Neural-network predictions for known or invented materials (not first-principles results)

ML-r2SCAN+rVV10 run on monolayer SnO/HfTe2 interface finished: unrelaxed work of separation = 0.20 J/m²
ML-r2SCAN run on melt-quenched amorphous Ni0.73Co0.16Hf0.11 (remark: a learned potential made the glass; the modulus is about 15% above a fully relaxed glass's) finished: Young's modulus = 133 GPa
ML-HSE06 run on Sr3ZnSb2O9 (space group P-3m1) finished: electronic permittivity = 3.80
ML-r2SCAN run on Sr3SiO5 (space group I4/mcm) finished: bulk modulus = 94 GPa
ML-r2SCAN run on Sc4V14B9C9 (space group P-6m2) finished: bulk modulus = 247 GPa
ML-r2SCAN+rVV10 run on glassy GeAlMgOxNy (Ge:Al:Mg = 66:20:14, O:N = 82:18) (remark: a learned potential made the glass) finished: formation energy = -1.86 eV/atom
ML-r2SCAN run on Ti3WN6 (space group P1) finished: formation energy = -1.25 eV per atom
ML-r2SCAN and HSE06 run on Sr2ZnSeO6 (space group C2/c) finished: static dielectric constant = 17.0
ML-r2SCAN run on Pt, dilute-limit Si incorporation finished: heat of solution from its element = -1.40 eV
ML-r2SCAN run on Mg2VIr3 (space group P-31m) finished: plasma frequency = 2.53 eV
ML-r2SCAN run on RbIn(SeO3)2 (space group Pnma) finished: mean lattice thermal conductivity with one isotope of each element at 300 K by the Boltzmann equation in r2SCAN = 1.21 W/(m K)
ML-r2SCAN+rVV10 with HSE06 band edges run on tetragonal ZnF2 (100) on tetragonal BiOBr (001) finished: valence offset (film less substrate) = -2.25 eV
ML-r2SCAN with HSE06 band edges run on CuNb3O8 (space group P2_1/c), titanium on the niobium site, growth conditions giving the lowest defect formation energy (remark: further charges may be stable) finished: formation energy with Fermi level in mid gap = -0.54 eV
ML-r2SCAN with HSE06 band edges run on LuTaO4 (space group C2/c), nitrogen on the oxygen site, growth conditions giving the lowest defect formation energy (remark: further charges may be stable) finished: formation energy with Fermi level in mid gap = 1.43 eV
ML-r2SCAN+U on a learned potential's paths run on RbGaF4 (space group Cmc2_1), migration of the fluorine interstitial, ion charge: -1, path: the easiest finished: migration barrier = 0.11 eV
ML-r2SCAN run on KLiCdS2 (space group P3m1) finished: estimated band gap = 2.16 eV
ML-r2SCAN+rVV10 run on Tl (0001) in contact with rhombohedral trifluoride-structured AlF3 (11−20) (remark: this method failed a lab check) finished: work of separation = 0.21 J/m²
ML-r2SCAN run on Au2Mn6C5 (213) (space group I-4) finished: work function = 4.43 eV
ML-r2SCAN+rVV10 run on LaH2Br (space group R-3m) finished: estimated band gap = 2.73 eV
ML-r2SCAN run on Co8Sn2La3 (space group Pmmn) finished: shear modulus = 32.6 GPa
an ML model of a dielectric-dependent hybrid+SOC run on LaGaxSc1−xO3 (x = 0.75)–KxAg1−xNbO3 (x = 0.5) heterointerface, pseudomorphic on SrTiO3(001) (remark: this method failed a lab check) finished: hole barrier from the first layer into the second = -0.58 eV
an ML model of the study of a defect (r2SCAN, against HSE06's band edges) run on Si2BAs (space group I-42d), hydrogen interstitial defect (remark: further charges may be stable) finished: defect's formation energy in mid-gap, under the growth that favours it = 1.72 eV
ML-r2SCAN+rVV10 run on glassy Hf0.55C0.25H0.2 (density 2.234 g/cm³) (remark: a learned potential made the glass) finished: Young's modulus = 149 GPa
ML-r2SCAN+U run on SiO2 (space group P4_2/mnm), neutral vacant oxygen site, at the O-rich extreme finished: formation energy = 7.20 eV
ML-HSE06 run on HgAl2SiO6 (space group P2_1/c), aluminum on the silicon site (remark: further charges may be stable) finished: transition level above valence band (0/-1) = 0.76 eV
ML-r2SCAN run on La3CuAgAu9 (space group P2/c) finished: bulk modulus = 98 GPa
ML-r2SCAN with HSE06 band edges run on PdGa5/c-BN (001) contact (remark: this method failed a lab check) finished: electron barrier = 3.22 eV
ML-r2SCAN run on Ti6Mn4CuAg (space group P2/m) finished: formation energy = -0.08 eV per atom
ML-r2SCAN run on Gd8Bi2O15 (space group Pbcn) finished: hole mass = 4.0 m_e
ML-r2SCAN run on Na8AlZn8Pt3 (space group C2) finished: formation energy = -0.24 eV per atom
ML-r2SCAN with hybrid band edges run on amorphous Al0.7La0.3O1.5–Si interface (remark: a learned potential made the glass; this method failed a lab check) finished: electron barrier = 1.83 eV
ML-r2SCAN with HSE06's shift run on amorphous N74Ta26 oxide (remark: a learned potential made the glass; this method failed a lab check) finished: estimated Tauc gap = 4.19 eV